We used a machine-learned model to estimate what the named method would give for every value below; these are not calculations or measurements. Some random noise has been added.

Entry for the Co(0001)/Al-terminated LiAlO2(101) interface with 7.2 N atoms per square nanometre (remark: not checked against measurements): ML-predicted r2SCAN film-substrate work of separation (including relaxation, with the impurity remaining on the surface where it is more stable) = 1.0 J/m².
When the Au(111)/NbC(110) interface with F at 7.1 atoms per nm² (remark: not checked against measurements) is treated with ML-predicted r2SCAN, the relaxed adhesion energy (work per area to split the interface, minimized over which surface keeps the impurity) is 0.1 J/m².
Going by ML-predicted r2SCAN, the relaxed separation work (lower of the values for leaving the impurity on the film or on the substrate) for a layer of TiN(001) on a substrate of Nb2O5(111) with 5.0 S atoms per square nanometre sandwiched between them (remark: not checked against measurements) should be 0.4 J/m².
For the relaxed work of separation (impurity left on the energetically preferred surface) of the interface between Sn(100) and C-terminated WC(0001) containing 5.7 atoms of P per square nanometre (remark: not checked against measurements), ML-predicted r2SCAN yields 0.7 J/m².
For the interface between Os(0001) and B-terminated TiB2(0001) containing 14.4 atoms/nm² of Si (remark: this method has passed no lab check, and failed one on pairs that react), the ML-predicted r2SCAN+rVV10 work of adhesion (energy per area to part the interface into relaxed surfaces, leaving the impurity where the energy is lower) is about 3.4 J/m².
For the Re(0001)/VB(111) junction incorporating 0.88 ML of Cl (remark: not checked against measurements), the relaxed separation work (lower of the values for leaving the impurity on the film or on the substrate) at the ML-predicted r2SCAN level of theory is 2.2 J/m².
[ML-predicted r2SCAN] The relaxed work of adhesion for the Rh(001)/LaAlO3(10-10) junction incorporating Ti at a coverage of 0.80 ML (remark: not checked against measurements) is about 2.09 J/m².
ML-predicted r2SCAN+rVV10 predicts the separation energy per unit area (after relaxation, impurity kept on the side that minimizes the energy) for the In(101)/polar orthorhombic hafnia-type ZrO2(210) junction incorporating S at a coverage of 0.25 ML (remark: this method failed a lab check: a work of adhesion's change between two substrates) to be about 1.1 J/m².
For reference, the ML-predicted r2SCAN relaxed interfacial work of separation for Al(001)/rutile-type TiO2(110) with an amount of H equivalent to 0.92 ML between film and substrate (remark: not checked against measurements) is 1.2 J/m².
With the ML-predicted r2SCAN+rVV10 functional, the interfacial work of separation for the Fe(110)/MgSiN2(100) boundary decorated with O at a coverage of 0.45 ML (remark: this method failed its lab check) works out to 1.1 J/m².
For an overlayer of In(101) on rock salt-type TaN(110) with Cl at a coverage of 1.36 ML at the buried interface (remark: not checked against measurements), the film-substrate work of separation (including relaxation, with the impurity remaining on the surface where it is more stable) expected from ML-predicted r2SCAN is 2.18 J/m².
Estimated work of adhesion (energy per area to part the interface into relaxed surfaces, leaving the impurity where the energy is lower) for MgO(001) covered first with 7.6 atoms of O per square nanometre and then with Ni(001) (remark: this method failed a lab check: a work of adhesion's change between two substrates) (ML-predicted r2SCAN+rVV10): 1.1 J/m².
